Learned estimates of DFT results for materials that may not exist:

With ML-r2SCAN+rVV10, we obtain for I4/mmm Ca4P2O(001) deposited on P63mc CdBr2(0001) [4H polytype] (remark: this method failed a lab check) an interfacial work of separation of 0.3 J m⁻². Calculations on a neutral Si vacancy in ThSiGa [F-43m] (Si-rich) with ML-DFT-r2SCAN yield an E_f of 1.3 eV. With ML-r2SCAN with HSE06 band edges, we obtain for the point defect C_As in potassium titanium arsenide (K2TiAs2) [Ibam, no. 72] (remark: further charges may be stable) a charge-state transition level (0/-) referenced to the VBM of 0.4 eV. Calculations on the neutral point defect V_Te in tungsten telluride (W3Te4) [Immm, no. 71] (Te-rich conditions) with ML-DFT-r2SCAN yield an E_f of 2.2 eV. With an ML model of a dielectric-dependent hybrid+SOC, we obtain for the LaAlxLu1−xO3 (x = 0.5)/BaZrO3 heterojunction, strained to LaInO3 (001) (remark: this method failed a lab check) a conduction-band edge of BaZrO3 above that of LaAl0.5Lu0.5O3 of -1.7 eV. With ML-DFT-r2SCAN, we obtain for Hf3Mn2Ni intermetallic [P4/mmm, no. 123] an enthalpy of formation of -0.2 eV per atom. Calculations on Sr2PtAuAl4 intermetallic [Amm2, no. 38] with ML-DFT-r2SCAN yield a shear modulus G of 38 GPa. With ML-r2SCAN with HSE06 band edges, we obtain for Pt on Ca's site in CaPt2O5 [Pbam] (in the growth that favours it most) (remark: further charges may be stable) an energy of defect formation with the Fermi level at the gap centre of 1.8 eV.